Properties predicted by machine learning for materials that may not exist.

We ran ML-r²SCAN+U on Ba7CaMn5Ti3O24 (space group Cm) and found that its electron effective mass is 5.9 m_e. When the (0001) surface of La2OsI2 (space group R-3m) is calculated with ML-r²SCAN+rVV10, the specific surface energy is 0.10 J m-2. We ran ML-r²SCAN on CaAu2(SeO4)4 (space group C2/m) (at 300 K) and found that its isotope-pure lattice thermal conductivity (LTC) is 1.84 W m⁻¹ K⁻¹. When the (30-31) surface of LaPb3Sc2 (space group #191) is calculated with ML-r²SCAN, the WF is 3.59 eV.